{"formula": "Al3B3Ga2O12", "sg": "P21/c, #14", "xc": "ML-GW (G0W0 from r2SCAN)", "predicted bandgap [eV]": 8.10}
{"formula": "Cs3SbTe4", "sg": "I-43m, #217", "xc": "ML-HSE06 hybrid DFT", "predicted bandgap [eV]": 1.46}
{"formula": "Am2SnTe5", "sg": "Pbam", "xc": "ML-HSE06 hybrid DFT", "predicted bandgap [eV]": 0.00}
{"formula": "K6Ti2Co3O3F19", "sg": "Fm-3m", "xc": "ML-HSE06 hybrid DFT", "predicted bandgap [eV]": 3.31}
{"formula": "N2RaTi", "sg": "P4/nmm, #129", "xc": "ML-HSEsol", "predicted bandgap [eV]": 1.62}
{"formula": "RbHfSe2", "sg": "I-4m2", "xc": "ML-HSE06 hybrid DFT", "predicted bandgap [eV]": 0.00}
{"formula": "BiClO2Sr", "sg": "P21/m, #11", "xc": "ML-DD-r2SCANH with spin-orbit coupling", "predicted bandgap [eV]": 5.43}
{"formula": "F9SrTaZn", "sg": "Cc, #9", "xc": "ML-HSE06 hybrid DFT", "predicted bandgap [eV]": 7.38}
{"formula": "Mg8Cd23HgSe32", "sg": "P-42m", "xc": "ML-HSEsol", "predicted bandgap [eV]": 1.85}
{"formula": "PaVSnO6", "sg": "P2/m", "xc": "ML-HSE06 hybrid DFT", "predicted bandgap [eV]": 2.55}
{"formula": "AlNiS4Sc", "sg": "P321, #150", "xc": "ML-HSE06 hybrid DFT", "predicted bandgap [eV]": 2.26}
{"formula": "Bi6Dy4Te15", "sg": "C2/m, #12", "xc": "ML-HSE06 hybrid DFT", "remark": "4f levels left out", "predicted bandgap [eV]": 1.24}
{"formula": "SrTi3Sn3Mo2O17", "sg": "P-62m", "xc": "ML-HSE06 hybrid DFT", "predicted bandgap [eV]": 1.76}
{"formula": "Ce5N8Y3", "sg": "R-3m, #166", "xc": "ML-HSE06 hybrid DFT", "predicted bandgap [eV]": 0.00}
{"formula": "RaCe2CdS5", "sg": "I4/mcm", "xc": "ML-HSE06 hybrid DFT", "predicted bandgap [eV]": 2.50}
{"formula": "Br6Cl9Pu3Re2", "sg": "Amm2, #38", "xc": "ML-HSE06 hybrid DFT", "predicted bandgap [eV]": 1.70}
{"formula": "Ge3In12Rb2Se9Te2", "sg": "Pnma, #62", "xc": "ML-HSE06 hybrid DFT", "predicted bandgap [eV]": 1.12}
{"formula": "YSn2As2", "sg": "P4/nmm", "xc": "ML-HSE06 hybrid DFT", "predicted bandgap [eV]": 0.00}
{"formula": "sodium tin bromide", "sg": "Cmc21, #36", "xc": "ML-HSE06 hybrid DFT", "predicted bandgap [eV]": 3.22}
{"formula": "AlInO16Ti4V2", "sg": "Cmce, #64", "xc": "an ML model of an optimally tuned hybrid with spin-orbit coupling", "predicted bandgap [eV]": 3.58}
{"formula": "Cl5OOsRb2", "sg": "I4mm, #107", "xc": "ML-HSE06 hybrid DFT", "predicted bandgap [eV]": 2.34}
{"formula": "H40N2S28", "sg": "P-1, #2", "xc": "ML-HSE06 hybrid DFT", "predicted bandgap [eV]": 3.23}
{"formula": "BaGa3Mg3Te7Y", "sg": "Cc, #9", "xc": "ML-HSE06 hybrid DFT", "predicted bandgap [eV]": 1.47}
{"formula": "AlAsBr3Fe", "sg": "P4/m, #83", "xc": "ML-HSE06 hybrid DFT", "predicted bandgap [eV]": 1.72}
{"formula": "B2KS6Sb2Sc", "sg": "P63/m, #176", "xc": "ML-HSE06 hybrid DFT", "predicted bandgap [eV]": 2.26}
{"formula": "AgN3Zr2", "sg": "P3121, #152", "xc": "ML-HSE06 hybrid DFT", "predicted bandgap [eV]": 2.10}
{"formula": "GaH4K2MnO8", "sg": "I-4, #82", "xc": "ML-HSE06 hybrid DFT", "predicted bandgap [eV]": 2.52}
{"formula": "C10H10Cl2HgBr6O2", "sg": "P-1, #2", "xc": "ML-HSE06 hybrid DFT", "predicted bandgap [eV]": 3.96}
{"formula": "Al3N4Sc", "sg": "Pmn21, #31", "xc": "ML-HSE06 hybrid DFT", "predicted bandgap [eV]": 5.04}
{"formula": "Be4Ca3P8SSn4", "sg": "Amm2, #38", "xc": "ML-HSE06 hybrid DFT", "predicted bandgap [eV]": 0.84}
{"formula": "H10N8", "sg": "P31m, #157", "xc": "ML-HSE06 hybrid DFT", "predicted bandgap [eV]": 5.08}
{"formula": "BaCa15Ge3Li4Sb8", "sg": "Pna21, #33", "xc": "ML-HSE06 hybrid DFT", "predicted bandgap [eV]": 1.09}